compound; functional; remark; electron barrier from the first layer into the second [eV]
ZnS0.0625Se0.875Te0.0625/MgS on GaAs(110); ML-HSE06 with spin–orbit coupling; this method failed a lab check; 0.6
junction between GaSb and In0.4375Ga0.5625As (substrate: GaSb(001)); ML-HSE06 with spin–orbit coupling; this method failed a lab check; -0.8
In0.125Ga0.875Sb/In0.25Al0.75Sb on GaAs0.125Sb0.875(001); ML-HSE06 with spin–orbit coupling; this method failed a lab check; 0.4
junction between Si0.5625Ge0.4375 and Si0.5Ge0.5 (substrate: GaAs(001)); ML-HSE06 with spin–orbit coupling; this method failed a lab check; 0.1
junction between In0.1875Al0.8125As and Zn0.1875Cd0.25Mg0.5625S0.4375Se0.1875Te0.375 (substrate: InP(001)); ML-HSE06 with spin–orbit coupling; this method failed a lab check; -0.1
In0.4375Ga0.5625As/In0.5Al0.5As on GaAs(001); ML-HSE06 with spin–orbit coupling; this method failed a lab check; 0.5
junction between In0.1875Al0.8125Sb and Al0.4375Ga0.5625As0.4375Sb0.5625 (substrate: InP(001)); ML-HSE06 with spin–orbit coupling; this method failed a lab check; 0.1
junction between ZnSe0.6875Te0.3125 and In0.625Ga0.375P (substrate: GaAs(001)); ML-HSE06 with spin–orbit coupling; this method failed a lab check; -0.2
junction between Si0.46875Ge0.53125 and Si0.84375Ge0.15625 (substrate: Si0.5Ge0.5(001)); ML-HSE06 with spin–orbit coupling; this method failed a lab check; -0.3
GaSb/Al0.0625Ga0.9375Sb on InP(001); ML-HSE06 with spin–orbit coupling; this method failed a lab check; 0.0
junction between In0.5Ga0.5As and In0.25Al0.75As0.8125Sb0.1875 (substrate: AlP(001)); ML-HSE06 with spin–orbit coupling; this method failed a lab check; 0.1
junction between AlAs0.625Sb0.375 and InAs0.875Sb0.125 (substrate: In0.75Al0.25As(001)); ML-HSE06 with spin–orbit coupling; this method failed a lab check; -1.0
In0.0625Al0.9375As/In0.9375Ga0.0625P on GaAs(001); ML-HSE06 with spin–orbit coupling; this method failed a lab check; -0.3
junction between Ge and Si0.65625Ge0.34375 (substrate: GaAs(110)); ML-HSE06 with spin–orbit coupling; this method failed a lab check; -0.2
GaAs0.125Sb0.875/In0.875Al0.125As0.3125P0.6875 on In0.6875Ga0.3125P(001); ML-HSE06 with spin–orbit coupling; this method failed a lab check; -0.4
junction between In0.375Al0.375Ga0.25As0.625P0.375 and In0.5Al0.5As0.0625P0.9375 (substrate: In0.375Al0.625As(001)); ML-HSE06 with spin–orbit coupling; this method failed a lab check; 0.0